These calculated values have been blurred a little, so none is exact

Compound, Symmetry, Case, Theory, Binding energy (positive if they attract) (Li_Mg(0) + Na_Mg(0) → Li_Mg–Na_Mg(0)) [eV]
MgO, Fm-3m, 1NN complex of Li substituting for Mg with substitutional Na on the Mg site, approximate HSE06, 0.53